Neither calculated nor measured, every value below is a machine-learned model's estimate of what the named method would find. Some random noise has been added.

If you need the work of adhesion (energy per area to part the interface into relaxed surfaces, leaving the impurity where the energy is lower) for TiN (001) on W5Si3-structured Mo5Si3 (101) with S at 1/3 monolayer coverage trapped beneath the film (remark: not checked against measurements), ML-r2SCAN gives 0.6 J/m2.
Density functional theory with ML-r²SCAN+rVV10 puts the relaxed work of separation (cost per unit area of detaching the film, with the impurity on the more favourable face) for Zn (0001) in contact with Al2O3 (0001) (corundum type) across an interface containing B at 5.1 atoms per nm² (remark: this method failed a lab check: a work of adhesion's change between two substrates) at about 1.1 J/m2.
The short answer is that the ML-r²SCAN+rVV10 work of separation (relaxed, with the impurity staying on whichever surface gives the lower energy) for the Ru (0001)-on-molybdite-structured MoO3 (100) interface carrying 8.7e14 Si atoms per square centimetre (remark: this method failed a lab check: a work of adhesion's change between two substrates) is 2.1 J/m2.
For the Bi (0001)/monoclinic tungsten trioxide-structured WO3 (-101) boundary decorated with 1/2 ML of S (remark: not checked against measurements), we find the ML-r2SCAN relaxed separation energy per unit area to be about 0.34 J/m2.
The short answer is that the ML-r²SCAN+rVV10 work of separation after relaxation for scheelite-structured HfGeO4 (001) coated with Ag (001), with 3.4e14 N atoms per square centimetre at the boundary (remark: this method failed a lab check: a work of adhesion's change between two substrates) is about 0.5 J/m2.
In the case of CuPd (110) bonded to Hf-terminated orthorhombic perovskite-structured SrHfO3 (101) with P at 0.50 monolayer coverage in between (remark: not checked against measurements), the interfacial work of separation (both surfaces relaxed, impurity retained by the one that binds it more strongly) from ML-r2SCAN is 0.54 J/m2.
[ML-r²SCAN+rVV10] The interfacial work of separation for the Bi (0001)/wurtzite-structured AlN (10-10) stack with an amount of O equivalent to 1.50 ML between the layers (remark: this method failed its lab check) is 1.5 J/m2.
Q: What is the ML-r2SCAN relaxed work of separation for fluorite-structured CaF2 (111) covered first with 12.6 atoms of N per square nanometre and then with Nb (110) (remark: not checked against measurements)? A: about 0.5 J/m2.
In the case of Cu (111) on Fe2P-structured Pd2Si (0001) with 1.2e15 atoms/cm² of Al trapped beneath the film (remark: not checked against measurements), the work of separation after relaxation from ML-r2SCAN is about 2.7 J/m2.
In the case of Au (001) bonded to scheelite-structured CaMoO4 (001) with 1.1e15 atoms/cm² of S in between (remark: not checked against measurements), the interfacial work of separation (both surfaces relaxed, impurity retained by the one that binds it more strongly) from ML-r2SCAN is about 0.1 J/m2.
For Ni (001)/spinel-structured MgGa2O4 (001) with 8.7e14 Cl atoms per square centimetre between film and substrate (remark: not checked against measurements), the relaxed interfacial work of separation at the ML-r2SCAN level of theory is 0.1 J/m2.
